Surrogate-model predictions for known or invented materials (not calculations).

glassy Si₀.₅₁Zr₀.₂₅Y₀.₁₄B₀.₁O₁.₈₈ was studied in ML-r2SCAN+rVV10 (remark: a learned potential made the glass), where its density ρ equals 3.5 g cm⁻³.

Within ML-DFT-r2SCAN, a neutral vacant O site (Va_{O}) in Li3 Ni1 O5 Tb2 (R3m, no. 160) (O-rich) is found to have an E_form of 5.5 eV.

Within ML-r2SCAN+rVV10 with HSE06 band edges, 1L-GaS contacted by AuIn₂(111) (remark: this method failed a lab check) is found to have an n-type barrier height of 0.6 eV.

glassy B₀.₃₉Ta₀.₃₅Nb₀.₂₆O₂.₁₁ was studied in ML-DFT-r2SCAN (remark: a learned potential made the glass), where its static dielectric constant equals 13.

a SnS(100) [Pnma]/ZnAl₂O₄(111) [Fd3̄m] heterostructure was studied in ML-r2SCAN+rVV10 with HSE06 band edges, where its Ev(SnS) - Ev(ZnAl₂O₄) equals 2.4 eV.

A Cl atom occupying an O lattice site (Cl_{O}) in Ba1 O3 Zn2 (Immm, no. 71) was studied in ML-DFT-HSE06 (remark: further charges may be stable), where its (+/0) level relative to the valence band maximum equals 3.2 eV.

Within ML-DFT-r2SCAN, Br6 F6 Mg4 Na3 Rb1 (P4/nbm, no. 125) is found to have a predicted energy gap of 5.0 eV.

Within ML-DFT-PBEsol, Fe3 Ge4 Ni3 Zn4 (Cmm2, no. 35) is found to have an enthalpy of formation of -0.2 eV/atom.